# Values estimated by a neural network for real and hypothetical materials (not calculations)

At the ML-r2SCAN+rVV10 level, Cd4Rb3 (Cmcm, #63) shows a shear modulus of 5.8 GPa. According to ML-DFT-r2SCAN, a neutral V_{Sn} center in CaSnMnTe (R3m, #160) (Sn-rich chemical potentials) has a formation energy of 1.39 eV. According to ML-r2SCAN+rVV10, a-MoTeH (atomic ratio Mo:Te:H = 5:74:21, 1.875 g/cm3) (remark: a learned potential made the glass) has a Young's modulus of 22.6 GPa. At the ML-r2SCAN+rVV10 with HSE06 band edges level, Ba2SnO4(001) [I4/mmm] deposited on AgAlO2(10-10) [P63/mmc] shows a valence offset (film less substrate) of 1.02 eV. According to ML-DFT-HSE06, LiScS2 (P3m1) has an estimated band gap of 2.90 eV. At the ML-DFT-r2SCAN level, GaAlCa3Ge3O12 (Pnma, #62) shows a shear modulus of 70 GPa. At the ML-r2SCAN+rVV10 level, the interface between Sc(0001) and TiN(110) (rock salt type) (remark: this method failed a lab check) shows a work of separation of 4.00 J/m². At the ML-DFT-r2SCAN level, an isolated Al impurity in Cd (P4132, #213) shows a heat of solution from its element of 0.42 eV. According to ML-DFT-r2SCAN, the (100) surface plane of VGd2B6 (Pbam, #55) has a work function of 3.49 eV. At the ML-r2SCAN+rVV10 with HSE06 band edges level, monolayer arsenene on Co(0001) (remark: this method failed a lab check) shows an electron barrier of 0.74 eV. According to ML-r2SCAN+rVV10, ZrInCuSe3 (Cmcm, #63) has an estimated band gap of 0.37 eV. At the ML model of a dielectric-dependent hybrid with spin–orbit coupling level, the junction between KNbO3 and PbTi0.25Zr0.75O3 grown on LaScO3(001) (remark: this method failed a lab check) shows an electron barrier from the first layer into the second of 1.08 eV. According to ML-DFT-r2SCAN, K3LuSb2O6 (R3m) has a shear modulus of 26.5 GPa. According to ML-DFT-r2SCAN, an isolated Cu impurity in Mn (I-43m, #217) has a heat of solution from its element of -0.11 eV. According to ML-r2SCAN with HSE06 band edges, an O_{i} center in Li2Na3SbO5 (C2/m, #12) (under the most favorable growth conditions for the defect) (remark: further charges may be stable) has a formation energy with Fermi level in mid gap of 2.13 eV. According to ML-DFT-HSE06, S vacancy in Sr2ScAlS5 (Cmc21) (remark: further charges may be stable) has a transition level above valence band (+1/0) of 2.93 eV.